Estimated by a model fitted to DFT

Compound & Functional & Remark & Work of separation [J/m²] \\
\hline
PtGe(101) [Pnma]/TlInTe$_{2}$(110) [I4/mcm] interface & ML-predicted r²SCAN+rVV10 & this method failed a lab check: work of separation & 1.1 \\
P63/mmc Ti2InN(0001) on F-43m ZnSe(110) & ML-predicted r²SCAN+rVV10 & this method failed a lab check: work of separation & 2.7 \\